Estimates from a network trained on simulations for possibly hypothetical materials (not first-principles results).

[ML-r²SCAN+rVV10 with HSE06 band edges] MgSiN₂(010)/In₂S₃(001) junction: valence offset (film less substrate) = -0.2 eV
[ML-r²SCAN with HSE06 band edges] Ni4ZnO5 (C2/m), F on O's site, in the growth that favours it most (remark: further charges may be stable): formation energy with Fermi level in mid gap = 0.5 eV
[ML-r²SCAN+rVV10] amorphous B54Ta46 oxide (remark: a learned potential made the glass): formation energy = -2.8 eV/atom
[ML-DFT-r2SCAN] LaTaCoAs4W (Pmmm): shear modulus = 64 GPa
[ML-r²SCAN+U] SbCo₈O₄(PO₄)₃F₄ (P1): formation energy = -1.9 eV per atom
[ML-DFT-HSE06] K₆BaSc₄Bi₄S₁₆ (Amm2), Cl replacing S (ClS) (remark: further charges may be stable): transition level above valence band (+1/0) = 2.1 eV
[ML-DFT-r2SCAN] Co6Ga5Al (Cmmm), neutral Al vacancy, Al-rich: formation energy = 2.2 eV
[ML-r²SCAN+D4] LiBiSeI2 (P3m1), (0001) surface: surface energy = 0.1 J/m²
[ML-r²SCAN+U] Ba₆In₂Fe₄O₁₅ (C2/m): hole mass = 4 m_e
[ML-r²SCAN+rVV10] Fm-3m NaCl(100) on P63/mmc Mg(0001) (remark: this method failed a lab check): work of separation = 0.3 J/m²
[ML-DFT-HSE06] GeSe (Pnma), N replacing Se (NSe) (remark: further charges may be stable): transition level above valence band (0/-1) = 0.1 eV
[ML-DFT-r2SCAN] Cs21K14Br15O10 (I4/mmm): shear modulus = 8 GPa
[ML-DFT-r2SCAN] a-SiO₂/(Ba,Ga)O_x/a-HfO₂ (Ba:Ga = 75:25 in the interlayer) (remark: a learned potential made the glass; this method failed a lab check; the HfO2 is largely crystalline): threshold shift = -1.06 V
[ML-r²SCAN+rVV10 with HSE06 band edges] monolayer WS2 on Tl(10-10) (remark: this method failed a lab check): electron barrier = 0.3 eV
[ML-r²SCAN+rVV10 with HSE06 band edges] Cs₂Se₃(110) contacted by 1T'-MoTe₂(001) (remark: this method failed a lab check): electron barrier = 1.2 eV
[ML-r²SCAN+U] LaTi6O12 (Cm) (remark: without LO-TO splitting): highest zone-center phonon = 768 cm⁻¹
[an ML model of a dielectric-dependent hybrid+SOC] β-(Al₀.₆₂₅Ga₀.₃₇₅)₂O₃–β-Al₀.₅In₀.₂₅Ga₁.₂₅O₃ heterointerface, pseudomorphic on β-Al₀.₇₅In₀.₅Ga₀.₇₅O₃(001) (remark: this method failed a lab check): hole barrier from the first layer into the second = -0.2 eV
[ML-DD-RSH-CAM] Ca₂PdSnO₆ (P2₁/c), O vacancy (VO) (remark: further charges may be stable): transition level above valence band (+1/0) = 2.0 eV
[ML-r²SCAN with hybrid band edges] amorphous Si0.5Al0.5O1.5N0.17 on monolayer MoTe2 (remark: a learned potential made the glass; this method failed a lab check): electron barrier = 1.8 eV
[ML-r²SCAN+rVV10] amorphous Te72Pb28 oxide (remark: a learned potential made the glass): density = 6.3 g/cm³
[ML-r²SCAN+rVV10] PtSnSr (F-43m), (110) surface: work function = 3.1 eV
[ML-r²SCAN+rVV10] LiCuAl₂ (Fm3̄m): formation energy = -0.2 eV per atom
[ML-r²SCAN+rVV10] Tl₂Pb₂Se₃ (R3̄m): electron effective mass = 0.19 electron masses
[ML-r²SCAN+rVV10 with HSE06 band edges] ZnB2S4 (Cc), Si on B's site, in the growth that favours it most (remark: further charges may be stable): formation energy with Fermi level in mid gap = 1.3 eV